Q: What does ML-DFT-r2SCAN give for Zr3In in Pm-3n?
A: The vib. free energy (298 K) is -37 meV per atom.

Q: What does ML-r2SCAN+U give for GdFeO3 in No. 15?
A: The vib. free energy (298 K) is 29 meV per atom.

Q: What does ML-r2SCAN+U give for GeAl2VO6 in No. 146?
A: The vib. free energy (298 K) is 69 meV per atom.

Task: estimate the ML-DFT-r2SCAN result for MgAl2TeS6 in No. 15.
Answer: vib. free energy (298 K) 4 meV per atom

Task: estimate the ML-r2SCAN+rVV10 result for AgMg2GaSe4 in No. 2.
Answer: vib. free energy (298 K) -32 meV per atom

Q: What does ML-DFT-r2SCAN give for HfSc2Ga5Fe3Ir10 in Cm?
A: The vib. free energy (298 K) is -23 meV per atom.

Q: What does ML-r2SCAN+rVV10 give for YMnCdHgSe4S2 in C2/m?
A: The vib. free energy (298 K) is -42 meV per atom.

Task: estimate the ML-DFT-r2SCAN result for RaAgScS3 in No. 11.
Answer: vib. free energy (298 K) -29 meV per atom

Q: What does ML-DFT-r2SCAN give for Li2PdCl4 in No. 130?
A: The vib. free energy (298 K) is -12 meV per atom.

Q: What does ML-r2SCAN+U+rVV10 give for Sr2YMn2FeO9 in No. 165?
A: The vib. free energy (298 K) is 36 meV per atom.

Q: What does ML-r2SCAN+rVV10 give for AlNSCl3 in No. 14?
A: The vib. free energy (298 K) is 6 meV per atom.

Q: What does ML-r2SCAN+U give for AlMoO4 in No. 14?
A: The vib. free energy (298 K) is 63 meV per atom.

Task: estimate the ML-r2SCAN+U result for YFeO3 in No. 62.
Answer: vib. free energy (298 K) 37 meV per atom

Q: What does ML-DFT-r2SCAN give for AlSeBi in No. 156?
A: The vib. free energy (298 K) is -41 meV per atom.

Task: estimate the ML-r2SCAN+U result for CdBaSnO4 in No. 74.
Answer: vib. free energy (298 K) 14 meV per atom

Task: estimate the ML-DFT-r2SCAN result for Hf3Zn2N in No. 227.
Answer: vib. free energy (298 K) -15 meV per atom

Task: estimate the ML-r2SCAN+U result for Sr2CrO4Br in No. 57.
Answer: vib. free energy (298 K) 14 meV per atom

Task: estimate the ML-DFT-r2SCAN result for C32H34B2N4O4 in P-1.
Answer: vib. free energy (298 K) 191 meV per atom

Q: What does ML-DFT-r2SCAN give for Y8MoSi7O28 in No. 8?
A: The vib. free energy (298 K) is 59 meV per atom.

Task: estimate the ML-DFT-r2SCAN result for NiPtTeO6 in No. 148.
Answer: vib. free energy (298 K) 53 meV per atom

Q: What does ML-DFT-r2SCAN give for Zr15Mn6Cu4Ag5 in No. 146?
A: The vib. free energy (298 K) is -36 meV per atom.

Task: estimate the ML-r2SCAN+U result for TlFe3(TeO4)2(OH)6 in R-3m.
Answer: vib. free energy (298 K) 98 meV per atom

Q: What does ML-DFT-r2SCAN give for Ir5CuGa4 in No. 123?
A: The vib. free energy (298 K) is -26 meV per atom.

Task: estimate the ML-r2SCAN+rVV10 result for Ba5Sb3 in No. 193.
Answer: vib. free energy (298 K) -84 meV per atom